Predictions of a model fitted to DFT (not simulated directly).

| Formula | Space group | Method | Result |
|---|---|---|---|
| Zn2SeO4 | Imma | ML-r2SCAN+U | vibrational Helmholtz free energy at 298 K 30 meV per atom |
| BaAu4SbAs2 | P4/mmm | ML-r²SCAN | reflectivity for light of wavelength 450 nm 52.2 % |